# Neural-network predictions for possibly hypothetical materials (not simulated directly)

ML-r²SCAN+rVV10 run on amorphous Al47Si31Y22 oxynitride with 16% N (remark: a learned potential made the glass) finished: density ρ = 3.49 g/cm³
ML-r²SCAN+rVV10 run on a-GeTeS (atomic ratio Ge:Te:S = 40:33:27) (remark: a learned potential made the glass) finished: density ρ = 4.55 g/cm³
ML-r²SCAN+rVV10 run on a-GeSiSe (atomic ratio Ge:Si:Se = 29:45:26) (remark: a learned potential made the glass) finished: density ρ = 3.89 g/cm³
ML-r²SCAN+rVV10 run on a-Si14.2Ge12.8Mg9.5O63.5 (remark: a learned potential made the glass) finished: density ρ = 3.20 g/cm³
ML-r²SCAN+rVV10 run on a-La18.2Ta18.2O45.9N17.8 (remark: a learned potential made the glass) finished: density ρ = 7.47 g/cm³
ML-DFT-r2SCAN run on CoYFeB metallic glass (atomic ratio Co:Y:Fe:B = 46:17:14:23) (remark: a learned potential made the glass) finished: density ρ = 6.80 g/cm³
ML-r²SCAN+rVV10 run on amorphous Zr58Co33Al9 oxide (remark: a learned potential made the glass) finished: density ρ = 5.36 g/cm³
ML-DFT-r2SCAN run on CrCoSi metallic glass (atomic ratio Cr:Co:Si = 57:30:13) (remark: a learned potential made the glass) finished: density ρ = 6.98 g/cm³
ML-r²SCAN+rVV10 run on amorphous P9Si11Te47S33 (remark: a learned potential made the glass) finished: density ρ = 4.02 g/cm³
ML-r²SCAN+rVV10 run on amorphous Si65Al25B10 oxynitride with 40% N (remark: a learned potential made the glass) finished: density ρ = 2.71 g/cm³
ML-r²SCAN+rVV10 run on amorphous Hf63Sr37 oxide (remark: a learned potential made the glass) finished: density ρ = 7.44 g/cm³
ML-r²SCAN+rVV10 run on amorphous Al51Lu49 oxynitride with 52% N (remark: a learned potential made the glass) finished: density ρ = 6.75 g/cm³
ML-DFT-r2SCAN run on CoFeB metallic glass (atomic ratio Co:Fe:B = 57:33:10) (remark: a learned potential made the glass) finished: density ρ = 8.19 g/cm³
ML-r²SCAN+rVV10 run on a-Zr23.2Al8.3Ca4.7O63.7 (remark: a learned potential made the glass) finished: density ρ = 4.71 g/cm³
ML-r²SCAN+rVV10 run on a-Sr23.4Ti12.1Ta4.8O59.7 (remark: a learned potential made the glass) finished: density ρ = 4.78 g/cm³
ML-r²SCAN+rVV10 run on a-SiTeSe (atomic ratio Si:Te:Se = 44:12:44) (remark: a learned potential made the glass) finished: density ρ = 3.43 g/cm³
ML-DFT-r2SCAN run on MoNbTi metallic glass (atomic ratio Mo:Nb:Ti = 64:18:18) (remark: a learned potential made the glass) finished: density ρ = 8.66 g/cm³
ML-r²SCAN+rVV10 run on amorphous Sb24Ge16Te60 (remark: a learned potential made the glass) finished: density ρ = 5.73 g/cm³
ML-r²SCAN+rVV10 run on a-Sn23.9Zn8.5W2.8O64.8 (remark: a learned potential made the glass) finished: density ρ = 6.48 g/cm³
ML-r²SCAN+rVV10 run on a-Zr23Ti10.3O66.7 (remark: a learned potential made the glass) finished: density ρ = 5.08 g/cm³
ML-r²SCAN+rVV10 run on amorphous Si57B22Zn18Ca3 oxide (remark: a learned potential made the glass) finished: density ρ = 2.59 g/cm³
ML-r²SCAN+rVV10 run on a-Ta15.5Sc9.7Hf7.1O67.6 (remark: a learned potential made the glass) finished: density ρ = 7.32 g/cm³
ML-r²SCAN+rVV10 run on a-Nb25.1Ge4.1O70.8 (remark: a learned potential made the glass) finished: density ρ = 4.07 g/cm³
ML-r²SCAN+rVV10 run on a-Hf17Si12.7Zr3.7O66.7 (remark: a learned potential made the glass) finished: density ρ = 6.16 g/cm³
ML-r²SCAN+rVV10 run on amorphous In84Y16 oxide (remark: a learned potential made the glass) finished: density ρ = 6.60 g/cm³
ML-r²SCAN+rVV10 run on a-Si28Al5.3B1.8O61.7N3.2 (remark: a learned potential made the glass) finished: density ρ = 2.30 g/cm³
ML-r²SCAN+rVV10 run on a-Sn30Zn2.4Al2.1O65.5 (remark: a learned potential made the glass) finished: density ρ = 6.40 g/cm³
ML-r²SCAN+rVV10 run on a-W26.7Mg3.3O43.4N26.6 (remark: a learned potential made the glass) finished: density ρ = 7.24 g/cm³
ML-r²SCAN+rVV10 run on a-Te15Hf8.9Si5.1Al5.1O65.8 (remark: a learned potential made the glass) finished: density ρ = 5.59 g/cm³
ML-r²SCAN+rVV10 run on amorphous Zn55N25W11In9 oxide (remark: a learned potential made the glass) finished: density ρ = 5.55 g/cm³
ML-r²SCAN+rVV10 run on a-Si25.6Al6.7Sr3.2O64.5 (remark: a learned potential made the glass) finished: density ρ = 2.55 g/cm³
ML-DFT-r2SCAN run on a-TaLaC (atomic ratio Ta:La:C = 26:19:55) (remark: a learned potential made the glass) finished: density ρ = 8.96 g/cm³